Values estimated by a neural network for known or invented materials (not calculations):

Al2Tl5Cr3Ge5S15 (Pm); ML-r2SCAN; cohesive energy (E_coh): 3.73 eV/atom
Sc₆V₆Ta₄N₁₅ (#229); ML-r2SCAN; cohesive energy (E_coh): 6.61 eV/atom
CaPu₂Hf₁₂NiN₁₃ (#63); ML-r2SCAN; cohesive energy (E_coh): 6.99 eV/atom
V2WMo (P3m1); ML-r2SCAN; cohesive energy (E_coh): 5.83 eV/atom
GdSTl (#189); ML-r2SCAN; cohesive energy (E_coh): 4.38 eV/atom
LaCO₃ (#63); ML-r2SCAN; cohesive energy (E_coh): 6.64 eV/atom
BaSr₂Cr₂ (#127); ML-r2SCAN; cohesive energy (E_coh): 2.43 eV/atom
ordered Ti₅Mo₀.₅W₀.₅O₁₃ (#111); ML-r2SCAN; cohesive energy (E_coh): 6.61 eV/atom